cuprite Cu$_{2}$O(110) covered by orthorhombic Pb$_{3}$O$_{4}$(100), coincidence cell 2 by ML-r2SCAN+rVV10 with HSE06 band edges => VBO (Pb$_{3}$O$_{4}$ relative to Cu$_{2}$O) -0.9 eV
MnNb$_{15}$B$_{16}$ (space group Cmm2), (130) slab by ML-r2SCAN meta-GGA => γ$_{surf}$ 3.2 J m-2
CdTe (space group F-43m), In on Cd's site by ML-HSE06 hybrid DFT (remark: further charges may be stable) => (+1/0) CTL above the VBM 1.6 eV
LiMgPdAl (space group P4/nmm) by ML-r2SCAN meta-GGA => intrinsic resistivity at 300 K 7 μΩ cm
Cs$_{3}$Rb$_{2}$IO$_{6}$ (space group C2/m) by ML-HSE06 hybrid DFT => estimated band gap 3.4 eV
La$_{0.92}$Ti$_{0.08}$O$_{1.54}$ glass by ML-r2SCAN+rVV10 (remark: a learned potential made the glass) => modulus of elasticity in tension 79 GPa
amorphous Sb21As5Ge74 by ML-r2SCAN+D3 (remark: a learned potential made the glass) => energy of formation per atom 0.0 eV per atom
Ge3Pd5 (space group Cmmm) by ML-r2SCAN meta-GGA => estimated band gap 0.0 eV